According to ML-r²SCAN+rVV10, tetragonal Rb4OCl2 (I4/mmm, No. 139) (remark: without LO-TO splitting) has an ω_max(Γ) of 276 1/cm.

According to ML-r²SCAN, Sm2SiO4Se (Pbcm) (remark: without LO-TO splitting) has an ω_max(Γ) of 986 1/cm.

At the ML-r²SCAN+U level, orthorhombic MgMn2O(PO4)2 (Pnma, No. 62) (remark: without LO-TO splitting) shows an ω_max(Γ) of 1177 1/cm.

At the ML-r²SCAN+U level, monoclinic SrMnC2O6 (C2/c, No. 15) (remark: without LO-TO splitting) shows an ω_max(Γ) of 1466 1/cm.

According to ML-r²SCAN, Ni3B7O13Br (P21/c) (remark: without LO-TO splitting) has an ω_max(Γ) of 1365 1/cm.

At the ML-r²SCAN+U+rVV10 level, VW2Pt2S4 (R3m) (remark: without LO-TO splitting) shows an ω_max(Γ) of 442 1/cm.

According to ML-r²SCAN0, RbLi4OsAuO7 (P-1) (remark: without LO-TO splitting) has an ω_max(Γ) of 822 1/cm.

At the ML-r²SCAN+rVV10 level, Sr2GeSe2S2 (P21/m) (remark: without LO-TO splitting) shows an ω_max(Γ) of 407 1/cm.

At the ML-r²SCAN+rVV10 level, tetragonal Hg2TeSiAs4 (I-4, No. 82) (remark: without LO-TO splitting) shows an ω_max(Γ) of 375 1/cm.

According to ML-r²SCAN, TaPtGa (F-43m) (remark: without LO-TO splitting) has an ω_max(Γ) of 207 1/cm.

At the ML-r²SCAN level, Mg2ScAl3O8 (P21/m) (remark: without LO-TO splitting) shows an ω_max(Γ) of 777 1/cm.

At the ML-r²SCAN+rVV10 level, Al2Cr3InP3S9 (P-1) (remark: without LO-TO splitting) shows an ω_max(Γ) of 542 1/cm.

At the ML-r²SCAN level, ErWO4Cl (C2/m) (remark: without LO-TO splitting) shows an ω_max(Γ) of 1007 1/cm.

At the ML-r²SCAN level, Sr2HfO4 (Cmce) (remark: without LO-TO splitting) shows an ω_max(Γ) of 769 1/cm.

At the ML-r²SCAN level, orthorhombic SnHgBi4O9 (Pbcn, No. 60) (remark: without LO-TO splitting) shows an ω_max(Γ) of 668 1/cm.

According to ML-r²SCAN, rhombohedral BaAgB9O15 (R3c, No. 161) (remark: without LO-TO splitting) has an ω_max(Γ) of 1570 1/cm.

At the ML-HSEsol level, orthorhombic Cd2PtS4 (Pbam, No. 55) (remark: without LO-TO splitting) shows an ω_max(Γ) of 364 1/cm.

At the ML-r²SCAN level, NaAcN2H2 (C2/m) (remark: without LO-TO splitting) shows an ω_max(Γ) of 3420 1/cm.

According to ML-r²SCAN, monoclinic Cs2VSe3 (C2/m, No. 12) (remark: without LO-TO splitting) has an ω_max(Γ) of 391 1/cm.

At the ML-r²SCAN level, rhombohedral ScTa6S8 (R-3, No. 148) (remark: without LO-TO splitting) shows an ω_max(Γ) of 411 1/cm.

According to ML-r²SCAN, monoclinic AgSO3 (P2_1/c, No. 14) (remark: without LO-TO splitting) has an ω_max(Γ) of 1272 1/cm.

At the ML-r²SCAN+rVV10 level, Li4H8I2ThO3 (C2/c) (remark: without LO-TO splitting) shows an ω_max(Γ) of 3602 1/cm.

At the ML-r²SCAN+U level, tetragonal Pb3CoSb2O9 (P4mm, No. 99) (remark: without LO-TO splitting) shows an ω_max(Γ) of 747 1/cm.

At the ML-r²SCAN+rVV10 level, hexagonal ScNb3S6 (P6_322, No. 182) (remark: without LO-TO splitting) shows an ω_max(Γ) of 431 1/cm.